Machine-learning estimates, not calculations

B occupying one C site and one N atom in an interstitial position on neighbouring sites in 4H-SiC in P63mc was studied in surrogate HSE06, where its equilibrium binding energy at the valence band's top equals 3.52 eV. A N_O substitution paired with interstitial Ni in monoclinic ZrO2 was studied in estimated HSE06, where its defect-pair binding energy for N_O(-1) + Ni_i(0) → N_O–Ni_i(-1) equals 0.39 eV. Y on the Ga sublattice with P occupying one N site as its nearest neighbour in wurtzite GaN was studied in ML-predicted HSE06, where its equilibrium binding energy at the valence band's top equals 0.24 eV. Within estimated HSE06, P on the Al sublattice and a single Ta atom replacing La side by side in rhombohedral LaAlO3 is found to have a complex binding energy with E_F at mid-gap of -0.06 eV. A complex of a Fe_Ti substitution and substitutional zirconium on the titanium sublattice in anatase TiO2 in I41/amd was studied in ML-HSE06, where its binding energy with pair and constituents neutral equals 0.05 eV. Within surrogate HSE06, the Li interstitial paired with a single Li atom replacing Hf at nearest-neighbour distance in monoclinic HfO2 in P21/c is found to have a binding energy (positive if they attract) (Li_Hf(-3) + Li_i(+1) → Li_Hf–Li_i(-2)) of 1.87 eV. A complex of a Sr_Ga substitution and substitutional Sr on the Ga sublattice in zinc-blende GaAs in F-43m was studied in surrogate HSE06, where its binding energy at E_F = the conduction band's bottom equals -0.21 eV. Interstitial C beside a vacancy on the Si site in α-quartz SiO2 was studied in ML-estimated HSE06, where its complex binding energy with E_F at the valence band's top equals 4.14 eV. Within estimated HSE06, a nearest-neighbor pair of substitutional lutetium on the tin sublattice and lithium replacing a tin atom in romarchite (SnO) is found to have a reaction energy gain for Li_Sn(-1) + Lu_Sn(-1) → Li_Sn–Lu_Sn(-2) of -0.16 eV. Al on Ge's site next to O on Ge's site in germanium was studied in ML-predicted HSE06, where its pair binding energy at total charge -1 equals 1.26 eV. B on C's site next to interstitial H in diamond was studied in ML-estimated HSE06, where its binding energy (positive if they attract) (B_C(-1) + H_i(+1) → B_C–H_i(0)) equals 2.07 eV. Within surrogate HSE06, a vacant Zn site paired with substitutional Ca on the Zn site at nearest-neighbour distance in wurtzite ZnO in P63mc is found to have a binding energy (positive if they attract) (Ca_Zn(0) + v_Zn(-1) → Ca_Zn–v_Zn(-1)) of 0.35 eV. A nearest-neighbor pair of W at an Al site and Fe at an Al site in 2H-AlN was studied in ML-predicted HSE06, where its neutral-state association energy equals 1.41 eV. A vacant oxygen site next to a V_O vacancy in rock-salt MgO was studied in ML-HSE06, where its binding energy of the +3 complex equals -0.71 eV. Within estimated HSE06, In substituting for Si and substitutional P on the N site side by side in beta-Si3N4 is found to have a defect-pair binding energy for In_Si(0) + P_N(+1) → In_Si–P_N(+1) of 2.21 eV. The Li_i defect with a single Ti atom replacing Ga as its nearest neighbour in β-Ga2O3 was studied in surrogate HSE06, where its binding energy associated with Ti_Ga(+1) + Li_i(+1) → Ti_Ga–Li_i(+2) equals -0.38 eV.